Estimates, from a fitted model

For each compound: ML-estimated highest zone-centre phonon frequency [cm⁻¹]; ML-estimated thermal conductivity λ [W/(cm K)]
Rb6Eu2Pt3Cl22 | 340 0.008
Hf0.8Zr0.2SiO4 | 1000 0.10
Li2SnC2 | 1200 0.09
Cs2NaMn(ON)6 | 1700 0.010
PrBr | 140 0.023
NbTe4Pt | 230 0.076
R-3m Li0.75Co0.98Sr0.02O2 | 670 0.075
Na2PdCr2O8 | 900 0.023